Rough figures, taken from calculations and perturbed at random.

Turning to Al on Hf's site next to Sc on Hf's site in monoclinic HfO2 (P21/c) (remark: the host may rearrange around Al_Hf–Sc_Hf(0)), the approximate DFT-HSE06 transition level above valence band (0/-2) amounts to 1.35 eV.
Applied to the H-vacancy pair (H_i–v_N) in 2H-aluminum nitride, approximate DFT-HSE06 gives the binding energy (positive if they attract) (between neutral defects) as about 3.36 eV.
For the segregation energy from the bulk of sample 1 of the Si/amorphous Ti0.50Si0.50 junction with Si replaced by Al at site 5 of the film (neighbour shell of 5 Ti and 3 Si), approximate HSE06 with spin–orbit coupling yields -1.25 eV.
With the approximate DFT-HSE06 functional, the transition level below conduction band (+1/0) for Al on Y's site next to Al on Y's site in cubic Y2O3 (Ia-3) works out to 5.06 eV.
Using approximate DFT-HSE06, we find that the transition level below conduction band (0/-2) for P on Si's site next to interstitial H in ZrSiO4 (I41/amd) is about 0.60 eV.
Question: For the Sr-N pair (Sr_Zr–N_O) in m-zirconium oxide, what is the lowest energy found relative to the nearest pair (charge -3, 4.27 Å apart) in approximate DFT-r2SCAN? Answer: about -0.7 eV.
Property: electron barrier from the first layer into the second; system: the junction between AlSb and GaSb, coherently strained to (001)-oriented InAs; approximate HSE06 with spin–orbit coupling value: -0.19 eV.
Approximate r2SCAN+rVV10 with HSE06 band edges conduction offset (film less substrate) for P-43n Ag3PO4(100) on P42/nmc ZrO2(001): about -2.10 eV.
